These calculated values have been blurred a little, so none is exact.

Estimated vacancy–solute binding energy (positive values indicate attraction) for Ti migration by the vacancy mechanism in Rh (Fm-3m, fcc, on Rh's site, paired with a vacancy of Rh) (approximate r2SCAN): about -0.06 eV.
Approximate r2SCAN predicts the vacancy–solute binding energy (positive values indicate attraction) for the Mg–vacancy pair moving on the Nb sublattice in Nb to be about 0.3 eV.
In this work, the vacancy–solute binding energy (positive values indicate attraction) for the Ge–vacancy pair moving on the Cu sublattice in Cu at the approximate r2SCAN level is 0.2 eV.
Applied to the Ti–vacancy pair moving on the Ni sublattice in Ni, approximate r2SCAN gives the vacancy–solute binding energy (positive values indicate attraction) as 0.10 eV.
As for Au migration by the vacancy mechanism in Ag (Fm-3m, fcc, on Ag's site, paired with a vacancy of Ag), the vacancy–solute binding energy (positive values indicate attraction) with approximate r2SCAN comes out at about 0.02 eV.
For the vacancy–solute binding energy (positive values indicate attraction) for the Cu–vacancy pair moving on the Pt sublattice in Pt, the approximate r2SCAN value is -0.04 eV.
System: the Cu–vacancy pair moving on the Ir sublattice in Ir; functional: approximate r2SCAN; vacancy–solute binding energy (positive values indicate attraction): -0.13 eV.
When the Si–vacancy pair moving on the Au sublattice in Au is treated with approximate r2SCAN, the vacancy–solute binding energy (positive values indicate attraction) is about 0.3 eV.
This section concerns the Mo–vacancy pair moving on the Cu sublattice in Cu, whose vacancy–solute binding energy (positive values indicate attraction) in approximate r2SCAN is 0.03 eV.
The vacancy–solute binding energy (positive values indicate attraction) obtained with approximate r2SCAN for the Ru–vacancy pair moving on the W sublattice in W is 0.52 eV.
Method: approximate r2SCAN; property: vacancy–solute binding energy (positive values indicate attraction); structure: the Zr–vacancy pair moving on the Ni sublattice in Ni; value: about 0.47 eV.
Note that the approximate r2SCAN vacancy–solute binding energy (positive values indicate attraction) for the Ta–vacancy pair moving on the Cu sublattice in Cu is about 0.1 eV.
The value we adopt for the approximate r2SCAN vacancy–solute binding energy (positive values indicate attraction) of the Mn–vacancy pair moving on the Ti sublattice in Ti (P63/mmc, no. 194, hcp) is about 0.1 eV.
As for Al migration by the vacancy mechanism in Ti (P63/mmc, hcp, on Ti's site, paired with a vacancy of Ti), the vacancy–solute binding energy (positive values indicate attraction) with approximate r2SCAN comes out at about 0.01 eV.
Going by approximate r2SCAN, the vacancy–solute binding energy (positive values indicate attraction) for the Cu–vacancy pair moving on the Pt sublattice in Pt should be about 0.02 eV.
